Calculated results with some random noise added

Crystal & Space group & System & Functional & Result \\
\hline
C & Fd-3m & As on C's site next to a vacancy of C & approximate HSE06 & E$_b$ (isolated defects minus complex) for As$_{C}^{•}$ + v$_{C}$′′ → (As$_{C}$-v$_{C}$)′ 10.39 eV \\
ferroelectric orthorhombic HfO$_2$ & - & H–vacancy complex (H$_{i}$–v$_{O}$) & approximate HSE06 & E$_b$ (isolated defects minus complex) for v$_{O}^{×}$ + H$_{i}$′ → (v$_{O}$-H$_{i}$)′ 0.49 eV \\